| Compound | Symmetry | Method | Static relative permittivity |
|---|---|---|---|
| K2CuSi4O10 | P21/m | ML-DFT (r2SCAN) | 5.8 |
| tetragonal potassium nickel oxide (K2NiO2) | I4/mmm | ML-DFT (r2SCAN) | 6.1 |
| tetragonal strontium cadmium vanadium oxide (SrCd2V2O8) | I-42d | ML-r2SCAN and HSE06 | 13 |
| monoclinic Ba6Ni4Pb10Cl5F35 | P2_1/m | ML-r2SCAN+U and HSE06 | 21 |